* amorphous Se75La25 oxide: ML-r2SCAN meta-GGA (remark: a learned potential made the glass) formation energy per atom -1.97 eV/atom
* amorphous boron-hydrogen (68 at.% B and 32 at.% H, 2.136 g/cc): ML-r²SCAN+rVV10 (remark: a learned potential made the glass) formation energy per atom 0.15 eV/atom
* CuAlS₃ [R3m]: ML-r2SCAN meta-GGA (remark: without LO-TO splitting) top zone-centre optical mode 443 cm⁻¹
* manganese metal [P6₃/mmc], isolated Cu solute atom: ML-r2SCAN meta-GGA E_sol relative to the pure solute element -0.01 eV
* MoSc/amorphous HfSiO₄ interface: ML-r2SCAN meta-GGA (remark: a learned potential made the glass) work per unit area to separate the interface without relaxation 2.98 J/m^2
* Cu2NiO4 [I41/a]: ML-r²SCAN+U B0 156 GPa
* In0.25Al0.375Ga0.375N/GaN on Al0.6875Ga0.3125N(0001): ML-HSE06+SOC (remark: this method failed a lab check) conduction band lineup (GaN measured from In₀.₂₅Al₀.₃₇₅Ga₀.₃₇₅N) 0.32 eV
* a-Si₀.₆₁K₀.₂₃Mg₀.₁₆O₁.₄₉: ML-r2SCAN meta-GGA (remark: a learned potential made the glass) low-frequency dielectric constant 5.81
* BaTiO₃(100) [Amm2] deposited on ZnRh₂O₄(110) [Fd3̄m]: ML-r²SCAN+rVV10 with HSE06 band edges valence band lineup (BaTiO₃ measured from ZnRh₂O₄) -0.85 eV
* BaO2 [Pa-3], (110) surface, from the bulk band edges: ML-r2SCAN meta-GGA ionization potential (IP) 3.34 eV
* Fe₃Co₄Ga [P4/mmm], neutral Co vacancy defect (Vac_Co), Co-rich: ML-r2SCAN meta-GGA formation energy E_f 1.74 eV
* BaGd₃YGe₃O₁₃ [P6₃]: ML-r2SCAN meta-GGA E_form -2.98 eV/atom
* amorphous Mg₀.₇Ta₀.₃O₁.₄₅/InGaAs₂ insulator-semiconductor interface: ML-r²SCAN with hybrid band edges (remark: a learned potential made the glass; this method failed a lab check) ΔEc (Mg₀.₇Ta₀.₃O₁.₄₅ relative to InGaAs₂) 2.75 eV
* a-Ta₀.₅Sr₀.₂₃Zr₀.₂₄Si₀.₀₃O₂.₀₂: ML-r²SCAN with HSE06's shift (remark: a learned potential made the glass; this method failed a lab check) estimated optical band gap Eg from the Tauc plot 4.96 eV
* MgCdZn2Se4 [I-42m], (103) surface: ML-r2SCAN meta-GGA E_surf 0.53 J/m^2
* V₅Si₃(100) [I4/mcm] grown on PtP₂(100) [Pa3̄]: ML-r²SCAN+rVV10 (remark: this method failed a lab check) work of separation 3.78 J/m^2